ML estimates for possibly hypothetical materials (not calculations)

crystal; space group; functional; ω_p [eV]
CaZr9Zn3; C2/m; ML-DFT (r2SCAN); 2.3